Rough figures, taken from calculations and perturbed at random.

The approximate DFT-HSE06 functional places the top of the highest hop in which the guest moves for V_Y-mediated In_Y diffusion in rhombohedral yttrium oxide fluoride (-3 charge state) at about 1.8 eV.
As for the cadmium-magnesium pair (Cd_In–Mg_In) in cubic indium(III) phosphide (F-43m) (remark: the host may rearrange around Cd_In–Mg_In(0)), the binding energy (positive if they attract) (between neutral defects) with approximate DFT-HSE06 comes out at about -0.12 eV.
If approximate DFT-HSE06 is used for a substitutional B impurity (Ga or In site) at the In₀.₂₅Ga₀.₇₅As/GaAs(001) interface (incorporated dose: 1.56x10^14 at/cm2), the resulting partition energy (inside In0.25Ga0.75As less inside GaAs) is about -0.12 eV.
Checked the approximate DFT-r2SCAN transition level above valence band (+1/0) for the oxygen-oxygen pair (Oᵢ–Oᵢ) in baddeleyite (zirconium oxide) (remark: O_i–O_i(0) is lower with its parts further apart) and got 0.94 eV.
With the approximate r2SCAN+rVV10 with HSE06 band edges functional, the valence offset (film less substrate) for P-3m1 ThCu2P2(0001) on P63/m Si3N4(0001) works out to about 0.3 eV.
In the case of the hydrogen-nitrogen pair (Hᵢ–Nᵢ) in monoclinic hafnium dioxide (remark: H_i–N_i can rearrange into a lower defect), the metastable transition level above valence band (0/-1) from approximate DFT-HSE06 is 4.1 eV.
Q: What is the approximate DFT-HSE06 migration barrier (in all three dimensions) for V_O-mediated F_O diffusion in bixbyite indium sesquioxide (+3 charge state) (remark: The guest and the vacancy have formal charges of one sign, so they may repel, and be kept together only by the definition)? A: about 0.5 eV.
The approximate DFT-r2SCAN number for the unrelaxed work of separation of the a-Al₂O₃–crystalline Pt₃W interface, interfacial oxygen 7 nm⁻² (remark: a learned potential made the glass) is 2.4 J/m².
Checked the approximate DFT-r2SCAN segregation energy at the deepest site for Au in W at 450 K and got about -1.99 eV.
The approximate DFT-r2SCAN number for the lowest energy found relative to the nearest pair (charge +1, 3.55 Å apart) of the sulfur-silicon pair (S_O–Si_Ga) in monoclinic gallia is about -0.38 eV.
